Provenance: each value below was estimated by a machine-learned model emulating the named method, and none was calculated or measured. Some random noise has been added.

Density functional theory with surrogate HSE06 puts the defect-pair binding energy for Cu substituting for Ge directly beside the Al_i defect in quartz-type GeO2 (remark: all defects neutral) at 6.5 eV.
The predicted neutral binding energy (referenced to the two isolated neutral defects, positive if pairing is favoured) for P at a site normally held by C in the first coordination shell of one vanadium atom in an interstitial position in 4H-SiC, using surrogate HSE06, is 0.9 eV.
Method: surrogate HSE06; property: pair binding energy; structure: the 1NN complex of the Br_O substitutional defect with F substituting for O in ZnO (remark: all defects neutral); value: -0.2 eV.
Within surrogate HSE06, the neutral complex binding energy for monolayer MoTe2 containing an adsorbed Au atom and an added Au atom on top of the layer as nearest neighbours comes to 1.14 eV.
What does surrogate HSE06 give for the neutral-state binding energy of the nearest-neighbour configuration of a single P atom replacing In and the B_i defect in InGaZnO4? 2.17 eV.
Turning to S substituting for O paired with W at an interstitial site at nearest-neighbour distance in SnO (P4/nmm), the surrogate HSE06 neutral complex binding energy amounts to about -0.6 eV.
Our surrogate HSE06 estimate of the neutral binding energy (referenced to the two isolated neutral defects, positive if pairing is favoured) for Nb on the Ca sublattice in the first coordination shell of the Mn_Ca substitutional defect in CaF2 (Fm-3m) is 0.9 eV.
